| crystal | symmetry | case | theory | remark | result |
|---|---|---|---|---|---|
| CrB-structured TaB(101) with a Nb(110) overlayer | - | - | ML-r2SCAN+rVV10 | this method failed a lab check | interfacial work of separation 4.6 J/m² |
| niobium yttrium oxide glass (Y/(Nb+Y) = 0.3) | - | - | ML-r2SCAN+rVV10 | a learned potential made the glass | energy of formation ΔEf -3.2 eV per atom |
| CeFe(CO₃)₂ | Cm, No. 8 | - | ML-r2SCAN meta-GGA | - | hole effective mass 37 m₀ |
| Nb₂AlC in contact with In₂AsP(110) | - | - | ML-r2SCAN meta-GGA | - | interfacial energy per unit area (γ_int) 0.3 J/m² |
| scheelite-structured CaMoO₄(001) with a CuZn(110) overlayer | - | - | ML-r2SCAN+rVV10 | this method failed a lab check | interfacial work of separation 0.5 J/m² |
| Cs3InSb2 | C2/m | (001) surface | ML-r2SCAN meta-GGA | - | surface energy σ 0.1 J/m² |
| CdIn₄As₄S(112̄0) slab | R3m, No. 160 | - | ML-r2SCAN meta-GGA | - | VBM depth below vacuum 5.2 eV |
| CuCdSeI | Pna2₁, No. 33 | - | ML-HSE06 hybrid DFT | - | high-frequency dielectric constant ε∞ 5.8 |